Surrogate-model predictions

{"compound": "C40 tantalum digermanide (10-10)/cubic YZn(100) interface", "method": "ML-estimated r2SCAN+rVV10", "W_sep [J m-2]": 3.06}
{"compound": "monoclinic CuAl(10-1)/orthorhombic zirconium monosilicide (111) interface", "method": "ML-estimated r2SCAN+rVV10", "W_sep [J m-2]": 2.51}
{"compound": "P4/mmm FeNi(001) on R3c ZnSnO3(11-20)", "method": "ML-estimated r2SCAN+rVV10", "remark": "this method failed a lab check: work of separation", "W_sep [J m-2]": 3.17}
{"compound": "monoclinic tantalum ditelluride (20-1)/tetragonal CoPt(101) interface", "method": "ML-estimated r2SCAN+rVV10", "W_sep [J m-2]": 1.3}
{"compound": "hexagonal molybdenum monocarbide (11-20)/tetragonal tantalum dioxide (101) interface", "method": "ML-estimated r2SCAN+rVV10", "W_sep [J m-2]": 4.07}
{"compound": "tetragonal magnesium fluoride (110)/antifluorite sodium oxide (110) interface", "method": "ML-estimated r2SCAN+rVV10", "W_sep [J m-2]": 0.64}
{"compound": "tetragonal InGaP2(001) [zincblende (100)]/rhombohedral copper indium oxide (11-20) interface", "method": "ML-estimated r2SCAN+rVV10", "W_sep [J m-2]": 1}
{"compound": "tetragonal barium ditelluride (112)/rhombohedral RbPrSe2(10-11) interface", "method": "ML-estimated r2SCAN+rVV10", "W_sep [J m-2]": 0.45}